Rough figures, taken from calculations and perturbed at random

approximate HSE run on 4H-silicon carbide, complex formed by Si-site Al and a vacant C site finished: association energy (positive if bound) for Al_Si (q = -1) + Va_C (q = +2) ⇌ (Al_Si–Va_C) (q = +1) = 1.38 eV